Estimated by a model fitted to DFT

the paraelectric BaAl<sub>2</sub>O<sub>4</sub>(0001)/rhombohedral MgTiO<sub>3</sub>(0001) interface was studied in ML-predicted r2SCAN+rVV10, where its work of separation equals 3.2 J/m².

Within ML-predicted r2SCAN+rVV10, the cubic Nb<sub>3</sub>Al<sub>2</sub>C(100)/tetragonal CoPt(001) interface is found to have a work of separation of 4.4 J/m².

the cubic NbRuSb(100)/rhombohedral KNdS<sub>2</sub>(10-14) interface was studied in ML-predicted r2SCAN+rVV10, where its work of separation equals 1.2 J/m².

the hexagonal Mg(0001)/ε-GaSe(0001) interface was studied in ML-predicted r2SCAN+rVV10 (remark: this method failed a lab check: work of separation), where its work of separation equals 0.3 J/m².

Within ML-predicted r2SCAN+rVV10, the cubic NbO(100)/hexagonal Co(0001) interface is found to have a work of separation of 4.5 J/m².

Within ML-predicted r2SCAN+rVV10, the pyrite-type PdSb<sub>2</sub>(110)/tetragonal CuGaS<sub>2</sub>(110) interface (remark: this method failed a lab check: work of separation) is found to have a work of separation of 1 J/m².

Pm-3n V3Ge(100) on P63/mmc AuSn(10-11) was studied in ML-predicted r2SCAN+rVV10, where its work of separation equals 2.7 J/m².

the hexagonal HfB<sub>2</sub>(10-11)/orthorhombic FeAl<sub>3</sub>Si<sub>2</sub>(100) interface was studied in ML-predicted r2SCAN+rVV10, where its work of separation equals 2.8 J/m².

C2/m Hf2Te(001) on Pm-3m PbTiO3(110) was studied in ML-predicted r2SCAN+rVV10 (remark: this method failed a lab check: work of separation), where its work of separation equals 1.2 J/m².

Within ML-predicted r2SCAN+rVV10, P21/m Zn3Mo2O9(001) on P41212 TeO2(110) is found to have a work of separation of 0.9 J/m².

the tetragonal Ta<sub>5</sub>Si<sub>3</sub>(110)/hexagonal Zr<sub>5</sub>Si<sub>3</sub>(10-10) interface was studied in ML-predicted r2SCAN+rVV10, where its work of separation equals 4 J/m².

Within ML-predicted r2SCAN+rVV10, Pm-3m TmIn3(111) on P63/mmc K3P(10-10) (remark: this method failed a lab check: work of separation) is found to have a work of separation of 0.7 J/m².